# Surrogate-model predictions

We ran ML-DFT-r2SCAN on La6Zn3Ga2Cu3Pd6 (space group P2/m) and found that its lowest plasmon is 12 eV.
When Cs3Te3PdPt2 (space group P4/mmm) is calculated with ML-r²SCAN+rVV10, the interband ε2 (1.25 eV) is 2.3.
When Y2CuGe2 (space group C2/m) is calculated with ML-DFT-r2SCAN, the lowest plasma frequency is 2.0 eV.
We ran ML-DFT-r2SCAN on Sr3Pd4Ag4 (space group Immm) and found that its rms Fermi velocity is 6.4 ×10⁵ m/s.
When K2Ga2Se5 (space group C2/c) is calculated with ML-DFT-HSE06, the electronic polarisability is 34 Å³ per formula unit.
We ran ML-DFT-HSE06 on LaHS (space group P6_3/mmc) and found that its predicted least direct gap is 3.3 eV.
When Hf4MgAl (space group F-43m) is calculated with ML-DFT-r2SCAN, the lowest plasmon is 16 eV.
We ran ML-r²SCAN+rVV10 on Sr3As4 (space group Fdd2) and found that its vibrational free energy (298 K) is -43 meV/atom.
When MnFe3Ge2(PO4)6 (space group P1) is calculated with ML-r²SCAN+U shifted to the HSE06 gap, the Abbe number is 27.
We ran ML-DFT-r2SCAN on Ti2BeSi2 (space group C2/m) and found that its elastic constant (C12) is 85 GPa.
When RaV(AlO3)2 (space group R-3) is calculated with ML-r²SCAN+U shifted to the HSE06 gap, the refractive index at 589 nm (across c) is 1.9.
We ran ML-r²SCAN+rVV10 on Ge3MoS6 (space group P1) and found that its cohesive energy is 4.1 eV/atom.
When glassy Ge0.09Sb0.14Te0.68Se0.09 is calculated with ML-r²SCAN+rVV10 (remark: a learned potential made the glass), the mean bond length is 2.78 Å.
When the tetragonal AlInP2 (100) [zincblende (110)]/rhombohedral bismuth ferrite (11-20) interface is calculated with ML-r²SCAN+rVV10 with HSE06 band edges, the conduction offset (film less substrate) is 0.5 eV.
We ran ML-DFT-r2SCAN on LaMn3Ga12FeCo4 (space group P3m1) and found that its reflectance (650 nm) is 53 %.
We ran ML-DFT-r2SCAN on Ag4Rh4S7O (space group C2/c) and found that its distance to the next conduction band is 0.2 eV.